Approximate values from a learned model for materials that may not exist.

Zr3Te4Se2 [C2/m] by ML-r2SCAN+rVV10, quasi-harmonic to first order => r2SCAN-calculated average linear thermal expansivity at T = 300 K 16 ppm/°C
europium tin oxide Eu2SnO5 [P21/c] by ML-r²SCAN => average linear thermal expansivity at T = 300 K 8 ppm/°C
Te2Rh [I4/mmm] by ML-r²SCAN => average linear thermal expansivity at T = 300 K 12 ppm/°C
HgZn3S4 [P-43m] by ML-r²SCAN => average linear thermal expansivity at T = 300 K 7 ppm/°C
intermetallic LaAgIn [P-62m] by ML-r2SCAN, quasi-harmonic to first order => r2SCAN-calculated average linear thermal expansivity at T = 300 K 15 ppm/°C
cobalt indium silicide Co2InSi2 [Im-3m] by ML-r²SCAN => average linear thermal expansivity at T = 300 K 11 ppm/°C
CrS2H [Pnma] by ML-r²SCAN => average linear thermal expansivity at T = 300 K 10 ppm/°C
intermetallic Ta5CuSn3 [P63/mcm] by ML-r2SCAN, quasi-harmonic to first order => r2SCAN-calculated average linear thermal expansivity at T = 300 K 8 ppm/°C